Values estimated by a neural network (not calculations).

ML-r²SCAN+rVV10 predicts that KCl2 (I4/mmm, tetragonal) has an effective hole mass parallel to the ab plane of 7 m₀.

ML-r²SCAN+rVV10 predicts that Ba6IrS2 (C2/m, monoclinic) has a Young's modulus of 16 GPa.

ML-r²SCAN gives Sc2PS (R-3m, rhombohedral) a lowest plasmon energy of 3 eV.

ML-r²SCAN+rVV10 gives Fr2MoO2S2 (C2/c, monoclinic) a valence-band density-of-states effective mass of 3.9 m₀.